# Approximate values from a learned model for possibly hypothetical materials (not calculations)

Calculations on Sc24Al2B2C9Se6 in C2/m with ML-DFT (r2SCAN) yield a bulk modulus B0 of 98 GPa.
With ML-r2SCAN with HSE06 band edges, we obtain for Zr2Ga on H-terminated diamond(111) (remark: this method failed a lab check) a barrier height ΦBn of 4.55 eV.
Calculations on In-Zn-Mg-O glass (cation ratio In:Zn:Mg = 65:25:10) with ML-r2SCAN+rVV10 (remark: a learned potential made the glass) yield a density of 6.35 g/cm³.
Calculations on BaLu2Ti6AlSn2 in P4/mmm with ML-DFT (r2SCAN) yield an E_form of -0.33 eV/atom.
Calculations on a (101)-oriented surface of PbZn2SnN4 (lead zinc tin nitride) in Pmn21 with an ML model of the study of adsorption in HSE06 (starting from r2SCAN's structures) yield an adsorption energy E_ads of CO calculated with the HSE06 hybrid functional of -1.13 eV.
With ML-DFT (r2SCAN), we obtain for Ta-Si-O glass (cation ratio Ta:Si = 60:40) (remark: a learned potential made the glass) a ΔE_form of -2.92 eV/atom.
Calculations on a (210)-oriented surface of HfCO4 in P213 with ML-DFT (r2SCAN) yield a specific surface energy of 0.85 J m-2.
With ML-DFT (r2SCAN), we obtain for a (111)-oriented surface of SrS (strontium sulfide) in Pm-3m an IP of 4.11 eV.
Calculations on Ti22.9Al19.5O22.4N35.1 glass with ML-r2SCAN+rVV10 (remark: a learned potential made the glass) yield a per-atom formation energy of -2.15 eV/atom.
Calculations on N vacancy in Zn2SnSiN4 in I-4 with ML-hybrid DFT (HSE06) (remark: further charges may be stable) yield a (+/0) donor level above the valence band of 2.61 eV.
With ML-r2SCAN with HSE06's shift, we obtain for W-doped SiO2 glass (19 cation % W) (remark: a learned potential made the glass; this method failed a lab check) an estimated Tauc bandgap Eg of 4.77 eV.
Calculations on a (110)-oriented surface of PSbO5 in C2/c (from the bulk band edges) with ML-hybrid DFT (HSE06) yield an IP of 11.45 eV.
Calculations on Dy12TiO20 in I23 with ML-DFT (r2SCAN) yield a static relative permittivity of 16.7.
With an ML model of an optimally tuned hybrid with spin-orbit coupling, we obtain for Sc2Cr3Te8O4 in P213 an estimated bandgap energy of 0.81 eV.
With ML-r2SCAN with HSE06 band edges, we obtain for an I_Te center in YNbTeS in P21/c (remark: further charges may be stable) a (+/0) donor level above the valence band of 0.52 eV.
With ML-r2SCAN with HSE06 band edges, we obtain for MoIr3/InGaAs2(001) (remark: this method failed a lab check) a barrier height ΦBn of -0.02 eV.
Calculations on Ca2Cu4Ga3Ge (calcium copper gallium germanide) in P-4m2 with ML-DFT (r2SCAN) yield an elastic shear modulus of 28.9 GPa.
Calculations on a (10-10)-oriented surface of BaAg2SnGe (barium silver tin germanide) in P321 with ML-DFT (r2SCAN) yield a specific surface energy of 0.69 J m-2.
With ML-r2SCAN+rVV10, we obtain for KI(100)/Rb3AuO(110), coincidence cell 2 (remark: this method failed a lab check) a work of separation (WoS) of 0.25 J m-2.
Calculations on CaGd4Nb2O11 (calcium gadolinium niobium oxide) in P3m1 with ML-HSE06, on the structure from r2SCAN yield a high-frequency dielectric constant ε∞ of 4.63.
Calculations on Mn8CdSnIr in Pm with ML-DFT (r2SCAN) yield an E_form of -0.09 eV/atom.
Calculations on Ag3Sn(001)/NaBr(100) with ML-r2SCAN+rVV10 (remark: this method failed a lab check) yield a work of separation (WoS) of 0.35 J m-2.
Calculations on a β-Al1.25In0.25Ga0.5O3/β-Al0.75In0.25GaO3 heterostructure, (010) orientation, at the in-plane lattice constant of β-Al1.5In0.25Ga0.25O3 with an ML model of a dielectric-dependent hybrid + spin-orbit coupling (remark: this method failed a lab check) yield a barrier height for holes going from the first layer to the second layer of -0.17 eV.
Calculations on a PbTiO3/KTa0.75Nb0.25O3 heterostructure, (001) orientation, at the in-plane lattice constant of K0.5Ag0.5NbO3 with an ML model of a dielectric-dependent hybrid + spin-orbit coupling (remark: this method failed a lab check) yield a barrier height for electrons going from the first layer to the second layer of -0.06 eV.